Estimates for ideal, clean interfaces

Au(111)/Sr2Nb5O9(001) interface | ML-predicted r2SCAN+rVV10 | ideal work of separation 1.63 J/m2
TbAs(100)/Ba3P2O8(0001) interface | ML-predicted r2SCAN+rVV10 (remark: this method failed a lab check: work of separation) | ideal work of separation 0.4 J/m2
Ca3WO6(10-1)/InGaP2(100) [zincblende (110)] interface | ML-predicted r2SCAN+rVV10 | ideal work of separation 1.26 J/m2
ErMg(110)/Pt(100) interface | ML-predicted r2SCAN+rVV10 | ideal work of separation 5.16 J/m2
PrHg(110)/CuGaSe2(110) interface | ML-predicted r2SCAN+rVV10 (remark: this method failed a lab check: work of separation) | ideal work of separation 1.72 J/m2
CuPd(110)/TiN(001) (rock salt type) interface | ML-predicted r2SCAN+rVV10 (remark: this method has passed no lab check, and failed one on pairs that react) | ideal work of separation 2.22 J/m2
CaO(100)/MgSiN2(100) interface | ML-predicted r2SCAN+rVV10 | ideal work of separation 1.36 J/m2
I4/mmm VNi3(101) on F-43m SiGe(110) | ML-predicted r2SCAN+rVV10 (remark: this method failed a lab check: work of separation) | ideal work of separation 4.5 J/m2
TiRu(111)/HfS2(0001) interface | ML-predicted r2SCAN+rVV10 (remark: this method failed a lab check: work of separation) | ideal work of separation 1.98 J/m2
Nb2AlC(0001)/Cu3Au(100) interface | ML-predicted r2SCAN+rVV10 | ideal work of separation 4.55 J/m2
Cr(110)/YSi(010) (CrB type) interface | ML-predicted r2SCAN+rVV10 (remark: this method has passed no lab check, and failed one on pairs that react) | ideal work of separation 2.5 J/m2
YOF(0001)/SiC(110) (F-43m) interface | ML-predicted r2SCAN+rVV10 | ideal work of separation 1.09 J/m2